Estimates for ideal, clean interfaces

Task: estimate the ML-r²SCAN+rVV10 result for P4/mmm NbRu(110) on Fm-3m ZrN(100).
Answer: work of separation 3.4 J/m²

Q: What does ML-r²SCAN+rVV10 give for the Sn (100) (I4₁/amd)/V₂AlC (101̄0) (P6₃/mmc) interface?
A: The work of separation is 1.67 J/m².

Q: What does ML-r²SCAN+rVV10 give for the BaGeF₆ (112̄0) (R3̄m)/Ca₄Bi₂O (001) (I4/mmm) interface?
A: The work of separation is 0.49 J/m².

Task: estimate the ML-r²SCAN+rVV10 result for the Ir (111) (Fm3̄m)/WSi₂ (110) (I4/mmm) interface.
Answer: work of separation 5.37 J/m²